ML estimates

[ML-r2SCAN meta-GGA] Y2Ru (Pnma): 400–700 nm absorption cross section per volume of a sphere in water in the small-particle limit = 13 μm²/μm³
[ML-r2SCANh] RbTaWO6 (P-4, No. 81): net spin moment = 0.00 μB/atom
[ML-r2SCAN meta-GGA] CaCeGeO5 (C2/c, No. 15): band gap Eg neglecting spin-orbit coupling (r2SCAN) = 2.6 eV
[ML-r2SCAN meta-GGA] V3Ga6AgPt15 (I-4m2, No. 119): interband imaginary permittivity ε″ at 0.75 eV = 53
[ML-r2SCAN+rVV10] C6H10CrSb8O6 (P-1, No. 2): gap to the next-higher conduction band in the same spin channel = 0.1 eV
[ML-r2SCAN + SOC] RbNa6Li3LaMgBr15 (P-1, No. 2): linear spin-splitting coefficient for holes = 0.000 eV Å
[ML-r2SCAN + SOC] Li2CdGeTe4 (I-4, No. 82): linear spin-splitting coefficient for holes = 0.178 eV Å
[ML-r2SCAN meta-GGA] La4Cu5Zn2 (P2/m, No. 10): real permittivity ε′ at 633 nm = -10
[ML-r2SCAN+rVV10] Ba2Sr2Te2SO (P4/nmm, No. 129): transverse sound velocity = 2.2 km s⁻¹
[ML-r2SCAN meta-GGA] Zr5KSb2 (I4/mcm, No. 140): interband imaginary permittivity ε″ at 2 eV = 15
[ML-r2SCAN meta-GGA] MnFe7Si16Ni8N8 (I4/mmm, No. 139): elastic modulus = 288 GPa
[ML-r2SCAN meta-GGA] HfZr2NiAu2Al3 (Amm2, No. 38): ratio of bulk to shear moduli (K/G) = 2.0